Predictions of a model fitted to DFT:

cubic Co1 Sn1 Th1(110) [F4̄3m, no. 216], from the bulk band edges
functional: ML-HSE06
ionization energy: 3.88 eV

monoclinic Bi1 O4 Te1(201) [C2, no. 5], from the bulk band edges
functional: ML-r2SCAN
ionization energy: 6.73 eV

KReO4 [Pnma], (101) surface, from the bulk band edges
functional: ML-r2SCAN
ionization energy: 7.31 eV

rhombohedral Bi2 Se4 Sn1(011̄2) [R3̄m, no. 166], from the bulk band edges
functional: ML-HSE06
ionization energy: 4.95 eV

monoclinic O7 Se3 Sn1 Zn6(0110) [P2₁/m, no. 11], from the bulk band edges
functional: ML-r2SCAN
ionization energy: 5.42 eV

triclinic Fe1 O6 Sb1 Zn2(021̄) [P1̄, no. 2], from the bulk band edges
functional: ML-HSE06
ionization energy: 7.91 eV

monoclinic B1 Ca1 K1 O3(011) [C2/c, no. 15], from the bulk band edges
functional: ML-r2SCAN
ionization energy: 4.12 eV

rhombohedral O6 Pb2 Sn1 Ti1(101̄4) [R3, no. 146], from the bulk band edges
functional: ML-r2SCAN
ionization energy: 6.17 eV

orthorhombic Ga4 O7 Sn1(210) [Pmn2₁, no. 31], from the bulk band edges
functional: ML-HSE06
ionization energy: 7.54 eV

triclinic Bi4 Cs3 F16 Na1(011̄) [P1̄, no. 2], from the bulk band edges
functional: ML-r2SCAN
ionization energy: 6.82 eV

triclinic Al1 As1 Cd3 S2 Se2 Zn1(1̄12) [P1̄, no. 2], from the bulk band edges
functional: ML-HSE06
ionization energy: 6.04 eV

orthorhombic Cr7 Ho8 O32 W1(010) [I222, no. 23], from the bulk band edges
functional: ML-r2SCAN
remark: 4f levels left out
ionization energy: 5.46 eV

orthorhombic Ni1 O6 Pt3(110) [Cmmm, no. 65], from the bulk band edges
functional: ML-HSE06
ionization energy: 5.82 eV

monoclinic Ca1 Hf1 Se6 Y2(112̄) [C2/c, no. 15], from the bulk band edges
functional: ML-r2SCAN
ionization energy: 5.69 eV

orthorhombic As1 O2(010) [Pca2₁, no. 29], from the bulk band edges
functional: ML-HSE06
ionization energy: 8.71 eV

TlSrHfSbO6 [F-43m], (111) surface, from the bulk band edges
functional: ML-r2SCAN
ionization energy: 4.83 eV

monoclinic As1 Sb1 Se3(100) [C2/m, no. 12], from the bulk band edges
functional: ML-HSE06
ionization energy: 5.12 eV

monoclinic C₁₁H₂₀N₂O₂(110) [Pc, no. 7], from the bulk band edges
functional: ML-HSE06
ionization energy: 6.19 eV

hexagonal Cd1 Cl1 H1 O1(101̄0) [P6₃mc, no. 186], from the bulk band edges
functional: ML-r2SCAN
ionization energy: 7.80 eV

hexagonal H3 O3 Tl1(112̄0) [P6₃/m, no. 176], from the bulk band edges
functional: ML-HSE06
ionization energy: 7.28 eV

cubic F7 Li4 V1(110) [F4̄3m, no. 216], from the bulk band edges
functional: ML-HSE06
ionization energy: 7.13 eV

monoclinic O7 P2 Pt1(121̄) [P2₁/c, no. 14], from the bulk band edges
functional: ML-r2SCAN
ionization energy: 8.27 eV

orthorhombic Ba2 Be1 O5 Sr2(110) [Pmc2₁, no. 26], from the bulk band edges
functional: ML-HSE06
ionization energy: 4.02 eV

cubic F5 Na1 Rb1 Sc1(111) [Im3̄m, no. 229], from the bulk band edges
functional: ML-HSE06
ionization energy: 9.41 eV

Bi4Sb2O11 [P-1], (001) surface, from the bulk band edges
functional: ML-HSE06
ionization energy: 6.79 eV

hexagonal Al9 B1 O18 Sr1 Zr1(112̄0) [P6₃/m, no. 176], from the bulk band edges
functional: ML-r2SCAN
ionization energy: 6.71 eV

NaPbAlF6 [P-31c], (20-21) surface, from the bulk band edges
functional: ML-HSE06
ionization energy: 8.31 eV

monoclinic P2 Sc1(110) [P2₁/c, no. 14], from the bulk band edges
functional: ML-r2SCAN
ionization energy: 4.52 eV

orthorhombic Al6 Mg5 O14(001) [Pmma, no. 51], from the bulk band edges
functional: ML-HSE06
ionization energy: 7.97 eV

tetragonal Mg1 N2 W1(001) [I4/mcm, no. 140], from the bulk band edges
functional: ML-r2SCAN
ionization energy: 2.95 eV

Sr2SnS5 [P21212], (111) surface, from the bulk band edges
functional: ML-r²SCAN+rVV10
ionization energy: 4.96 eV

Nd2ScBO6 [P1], (10-2) surface, from the bulk band edges
functional: ML-r2SCAN
remark: 4f levels left out
ionization energy: 5.71 eV